{"formula": "interface of GaSb with AlAs1−xSbx (x = 0.8125), (001) orientation, at the in-plane lattice constant of GaSb", "xc": "ML-HSE06 + SOC", "remark": "this method failed a lab check", "conduction band offset ΔEc (positive if lower in GaSb) [eV]": 0.3}
{"formula": "SrCa7Mn6Ti2O20", "sg": "P1", "case": "(001) surface", "xc": "ML-r2SCAN+U", "surface energy [J/m2]": 1.1}
{"formula": "Ba2Hg2Rh4S11", "sg": "I-4", "xc": "ML-GW (G₀W₀@r2SCAN)", "estimated VBM–CBM gap [eV]": 1.1}
{"formula": "CaSO4 (100) (Cmcm) grown on Ga2O3 (100) (C2/m), lattice match 2", "xc": "ML-r2SCAN+rVV10 with HSE06 band edges", "valence band offset ΔEv (positive if lower in Ga2O3) [eV]": -0.8}
{"formula": "ErMoO4F", "sg": "P4/mmm", "xc": "ML-r²SCAN", "formation energy from the elements [eV atom⁻¹]": -3.0}
{"formula": "interface of Si0.71875Ge0.25Sn0.03125 with Si1−xGex (x = 0.875), (001) orientation, at the in-plane lattice constant of Si0.25Ge0.75", "xc": "ML-HSE06 + SOC", "remark": "this method failed a lab check", "conduction band offset ΔEc (positive if lower in Si0.71875Ge0.25Sn0.03125) [eV]": 0.5}
{"formula": "film of FeRh (100) (Pm-3m) on BeF2 (10-10) (P3_121)", "xc": "ML-r2SCAN+rVV10", "remark": "this method failed a lab check", "work of separation per unit area [J/m2]": 1.0}
{"formula": "Fe(110) on YF3(111) (β-YF3 structure)", "xc": "ML-r2SCAN+rVV10 with HSE06 band edges", "Schottky barrier to the conduction band [eV]": 3.8}
{"formula": "crystalline ZrAlC2/a-Al2O3", "xc": "ML-r²SCAN", "remark": "a learned potential made the glass; this method failed a lab check", "effective work function of the metal on the dielectric [eV]": 3.5}
{"formula": "Zr2Pt2Bi", "sg": "P4/mbm", "xc": "ML-r²SCAN", "formation energy from the elements [eV atom⁻¹]": -0.9}
{"formula": "P4/mmm NbIr(110) on P63/m Si3N4(11-20)", "xc": "ML-r2SCAN+rVV10 with HSE06 band edges", "remark": "this method failed a lab check", "Schottky barrier to the conduction band [eV]": 3.4}
{"formula": "Ho4Ir7Si6 (1 1 1) surface", "sg": "Im-3m", "xc": "ML-r²SCAN", "E_ads of CO (r2SCAN) [eV]": -2.3}
{"formula": "AuOF", "sg": "R-3", "case": "Cl on O's site", "xc": "ML-HSE06", "remark": "further charges may be stable", "charge-state transition level (+/0) referenced to the VBM [eV]": 2.1}
{"formula": "Ba3Sr3Ag4", "sg": "P4/mmm", "xc": "ML-r²SCAN", "modulus of rigidity (G) [GPa]": 11}
{"formula": "CaMg2As2", "sg": "P-3m1", "case": "Co on Mg's site", "xc": "ML-HSE06", "remark": "further charges may be stable", "charge-state transition level (0/-) referenced to the VBM [eV]": 1.2}
{"formula": "Y3Si2F", "sg": "C2/m", "xc": "ML-HSE06", "estimated VBM–CBM gap [eV]": 0.0}
{"formula": "Ti6Si5", "sg": "Ibam", "case": "(010) surface", "xc": "ML-r²SCAN", "surface energy [J/m2]": 2.0}
{"formula": "InBr (110) (Cmcm) grown on PbZrO3 (001) (Pbam)", "xc": "ML-r2SCAN+rVV10 with HSE06 band edges", "valence band offset ΔEv (positive if lower in PbZrO3) [eV]": 2.1}
{"formula": "Ag (110)–1L-ZrSe2 interface", "xc": "ML-r2SCAN+rVV10", "rigid work of separation [J/m2]": 0.9}
{"formula": "CdZnTe2", "sg": "P-4m2", "case": "Sb_Te", "xc": "ML-r2SCAN+rVV10 with HSE06 band edges", "remark": "further charges may be stable", "charge-state transition level (0/-) referenced to the VBM [eV]": 0.4}
{"formula": "Mo3Ca/a-Al2O3, with 7 O/nm² at the interface", "xc": "ML-r²SCAN", "remark": "a learned potential made the glass; this method failed a lab check", "effective work function of the metal on the dielectric [eV]": 3.4}
{"formula": "MgBiSe3 in bilayer form", "xc": "ML-r2SCAN+rVV10", "remark": "this method failed a lab check", "separation energy per unit area [J/m2]": 0.32}
{"formula": "Tl(0001) on Ta3N5(011) (pseudobrookite structure)", "xc": "ML-r2SCAN+rVV10", "remark": "this method failed a lab check", "interface separation energy [J/m2]": 0.7}
{"formula": "NiP/GaSb (110)", "xc": "ML-r2SCAN with HSE06 band edges", "remark": "this method failed a lab check", "Schottky barrier to the conduction band [eV]": 0.3}